Estimates, from a fitted model

For each compound: ML-estimated elastic constant C12 [GPa]; ML-estimated bulk modulus [gigapascals]; ML-estimated highest zone-centre phonon frequency [meV]
Ge3(SbO3)4 13.2, 38, 110
Ga0.2357Fe0.7072O (Fm-3m) 125, 160, 63
ZrC0.9306N0.0094 100, 220, 58
Nb0.1Mo0.9 156, 260, 35
Pr21In7Ni8C12 46.9, 78, 64
AgH (P63mc) 60, 54, 140
NaCdF3 (Pm-3m) 37.4, 58, 56
YNi2CO2 118, 160, 130